The following values are all machine-learning estimates of the named functional's results, rather than calculations or measurements. Some random noise has been added.

For Sb(0001) deposited over 8.4e14 atoms/cm² of O on MoO2(010) (tugarinovite type) (remark: not checked against measurements), estimated DFT-r2SCAN gives the work of separation after relaxation as 0.4 J/m^2.
Density functional theory with estimated DFT-r2SCAN puts the relaxed work of separation (impurity left on the energetically preferred surface) for TiN(001)/HfC(001) (rock salt type) with 1.4e15 atoms/cm² of N between film and substrate (remark: not checked against measurements) at about 0.7 J/m^2.
If you need the relaxed adhesion energy (work per area to split the interface, minimized over which surface keeps the impurity) for the Ag(001)/MgF2(110) (rutile type) stack with 6.1 atoms of S per square nanometre between the layers (remark: this method failed a lab check: a work of adhesion's change between two substrates), estimated r²SCAN+rVV10 gives 0.6 J/m^2.
The estimated DFT-r2SCAN relaxed separation work (lower of the values for leaving the impurity on the film or on the substrate) for Ca(111) on Sc2O3(110) (bixbyite type) with B at a dose of 1.2e15 cm^-2 where the two meet (remark: not checked against measurements) is about 0.9 J/m^2.
Based on estimated DFT-r2SCAN, the work of separation (relaxed separated slabs minus the joined interface, per unit area, with the impurity on its preferred side) for the interface between NiAl(110) and WSi-ended W5Si3(110) (W5Si3 type) containing F at a coverage of 0.58 ML (remark: not checked against measurements) is estimated at about 0.29 J/m^2.
For the interface between Cr(110) and TaC(110) (rock salt type) containing C at 9.5 atoms per nm² (remark: this method has passed no lab check, and failed one on pairs that react), the relaxed separation work (lower of the values for leaving the impurity on the film or on the substrate) at the estimated r²SCAN+rVV10 level of theory is about 3.68 J/m^2.
Based on estimated DFT-r2SCAN, the work of separation after relaxation for an overlayer of Pt(001) on HfO2(101) (tetragonal zirconia structure) with Ti impurities at 2.2e14 cm⁻² at the buried interface (remark: not checked against measurements) is estimated at 1.2 J/m^2.
In the case of the NiAl(110)/Ta2C(01-11) (anti-CdI2 type) stack with F at a dose of 1.4e15 cm^-2 between the layers (remark: this method has passed no lab check, and failed one on pairs that react), the relaxed separation energy per unit area from estimated r²SCAN+rVV10 is 1.06 J/m^2.
When the Nb(110)/SrO-ended SrTiO3(001) (cubic perovskite type) interface after the addition of an amount of C equivalent to 1/4 ML (remark: not checked against measurements) is treated with estimated DFT-r2SCAN, the work of separation (relaxed, with the impurity staying on whichever surface gives the lower energy) is about 1.0 J/m^2.
In the case of the TiAl(101)/HfO2(101) (tetragonal zirconia structure) interface with 1.0e15 atoms/cm² of Ti (remark: not checked against measurements), the interfacial work of separation from estimated DFT-r2SCAN is 2.8 J/m^2.
The estimated r²SCAN+rVV10 number for the relaxed separation work (lower of the values for leaving the impurity on the film or on the substrate) of CuAu(101) deposited over an amount of Cl equivalent to 0.14 ML on TiSi(210) (FeB type) (remark: this method has passed no lab check, and failed one on pairs that react) is 1.5 J/m^2.
Modelling an interface holding a sheet density of 6.9e14 B atoms per cm² between Pd(001) and Li3PO4(010) (lithiophosphate type) (remark: not checked against measurements) with estimated DFT-r2SCAN, one finds that the relaxed film-substrate work of separation is 0.49 J/m^2.
System: GaN(10-10) (wurtzite type) coated with Bi(0001), with an amount of H equivalent to 0.57 ML at the boundary (remark: not checked against measurements); functional: estimated DFT-r2SCAN; relaxed work of separation (impurity left on the energetically preferred surface): about 0.59 J/m^2.
